A fitted model's guesses for possibly hypothetical materials (not first-principles results).

| Compound | Functional | Remark | Predicted Tauc gap [eV] |
|---|---|---|---|
| melt-quenched amorphous Ti0.59Ta0.41Ox | ML-r2SCAN with HSE06's shift | a learned potential made the glass; this method failed a lab check | 4.2 |